Machine-learning estimates, not calculations

[ML-predicted r2SCAN+rVV10] CaIn2P2 (0001) [P63/mmc]/SrBr2 (100) [P4/n] junction: work of interfacial separation = 0.76 J/m2
[ML-predicted r2SCAN+rVV10] NbSi2 (0001) [P6222]/MgB2 (10-10) [P6/mmm] junction: work of interfacial separation = 3.69 J/m2
[ML-predicted r2SCAN+rVV10] Mn5Ge3 (10-10) [P63/mcm]/Ni (110) [Fm-3m] junction: work of interfacial separation = 3.51 J/m2
[ML-predicted r2SCAN+rVV10] Al3Sc (111)–LaInO3 (100) (orthorhombic perovskite structure) interface (remark: this method failed a lab check: a work of adhesion's change between two substrates): work of separation (WoS) = 2.03 J/m2